formula & functional & remark & modulus of elasticity in tension [GPa] \\
\hline
amorphous Al52Ir41Zr7 & ML-r2SCAN & a learned potential made the glass; the modulus is about 15% above a fully relaxed glass's & 150 \\
glassy Ge36.8Y1.9O30.6N30.6 & ML-r2SCAN+rVV10 & a learned potential made the glass & 103 \\
glassy germanium-silicon-arsenic (51 at.% Ge, 32 at.% Si and 17 at.% As) & ML-r2SCAN+rVV10 & a learned potential made the glass & 84 \\
glassy Sr-Zr-O (cation ratio Sr:Zr = 53:47) & ML-r2SCAN+rVV10 & a learned potential made the glass & 79 \\